Rough figures, taken from calculations and perturbed at random.

Property: three-dimensional diffusion barrier (upper limit); system: Si migration by the interstitial mechanism in WSe2 (P63/mmc, bulk 2H, charge 0); approximate r2SCAN meta-GGA value: 1.5 eV.
For Sn substituting for Si in atomic plane 5 of the interface between amorphous Ti0.50(Si,Ge)0.50 and Si0.5Ge0.5 (site 1, coordinated by 3 Ge and 1 Si, sample 13), approximate r2SCAN (Ansatz, on VASP's structure, spin orbit: False) gives the segregation energy relative to the bulk as about -0.05 eV.
For a bilayer with HfS3 on top of InSe, the approximate r2SCAN+rVV10 with HSE06 band edges CBM of HfS3 relative to InSe is about -0.37 eV.
In approximate r2SCAN meta-GGA, the average segregation energy per defect associated with a Σ19(331) grain boundary in Ir with O in hole 1 is -1.56 eV.
